Estimated by a model fitted to DFT

crystal  functional  remark  work of separation [J/m²]
TmMg(110) with a Mo$_2$C(010) overlayer  ML-predicted r2SCAN+rVV10  -  3.7
Ni$_3$B(010) with an α-W(111) overlayer  ML-predicted r2SCAN+rVV10  -  5.8
Fm-3m Co(111) on P212121 KAs(010)  ML-predicted r2SCAN+rVV10  this method failed a lab check: work of separation  0.9
MgCu$_2$(100) with a PtTe(0001) overlayer  ML-predicted r2SCAN+rVV10  -  1.3
Sr$_4$As$_2$O(001) with a Rh(100) overlayer  ML-predicted r2SCAN+rVV10  this method failed a lab check: work of separation  1.9
monoclinic Ga$_2$O$_3$(100) with a Ti$_3$AlC(100) overlayer  ML-predicted r2SCAN+rVV10  this method failed a lab check: work of separation  2.6
hexagonal Pr(0001)/cubic Tl₂PtCl₆(110) interface  ML-predicted r2SCAN+rVV10  this method failed a lab check: work of separation  2.6
I4/mcm Zr2Ni(110) on P4/nmm SnO(001)  ML-predicted r2SCAN+rVV10  this method failed a lab check: work of separation  1.5